Surrogate-model predictions

| Formula | Theory | Remark | Work of separation [J/m2] |
|---|---|---|---|
| PtCoO2(0001) [R-3m]/Pt3Si(110) [C2/m] | ML-estimated r2SCAN+rVV10 | - | 4.98 |
| V2GaC(0001) [P6_3/mmc]/cadmium diphosphide (110) [Pna2_1] | ML-estimated r2SCAN+rVV10 | this method failed a lab check: work of separation | 3.49 |